# Learned estimates of DFT results for real and hypothetical materials

We ran ML-DFT-r2SCAN on amorphous SiO$_2$/HfO$_2$ with a mixed-oxide dipole layer (50% Pb, 50% Sr) (remark: a learned potential made the glass; this method failed a lab check; the HfO2 is largely crystalline) and found that its shift in threshold voltage is -1.103 V.
We ran ML-DFT-HSE06 on Al$_4$Pd$_2$Zn (space group P4/mmm) and found that its estimated bandgap energy is 0.00 eV.
When CsH$_4$HgNa (space group Cmcm) is calculated with ML-DFT-r2SCAN, the hole effective mass m$_p$* is 1.06 m_0.
We ran ML-DFT-r2SCAN on the (101) face of Al$_2$SnTa$_5$ (space group I4/m) and found that its work function φ is 4.25 eV.
When BeO$_6$W$_2$ (space group P2$_1$/c) is calculated with ML-DFT-HSE06, the ε$_s$ is 23.1.
We ran ML-r2SCAN+rVV10 on amorphous Si23Se62Ti15 (remark: a learned potential made the glass) and found that its Young's modulus E is 19.8 GPa.
We ran ML-DFT-PBEsol on Mo$_2$N$_2$Zr (space group P-3m1) and found that its ΔE$_f$ is -0.96 eV atom⁻¹.
We ran ML-DFT-r2SCAN on a-Co-Nb-Sc (12 at.% Nb and 7 at.% Sc, balance Co) (remark: a learned potential made the glass; the modulus is about 15% above a fully relaxed glass's) and found that its Young's modulus E is 143 GPa.
When Cs$_3$F$_8$Mo (space group I-42m) is calculated with ML-r2SCAN+U, the bulk elastic modulus is 23.6 GPa.
We ran ML-DFT-r2SCAN on YRhSb (space group Pnma) and found that its shear modulus of elasticity is 51 GPa.
We ran ML-r2SCAN+rVV10 on monolayer arsenene on Ag(110) and found that its work of separation without relaxation is 0.84 J/m2.
We ran ML-DFT-r2SCAN on Sr3As4O9 (space group R3m) (temperature: 300) and found that its mean κ$_{lat}$ at room temperature with no phonon–isotope scattering (r2SCAN phonon BTE) is 0.91 W/(m K).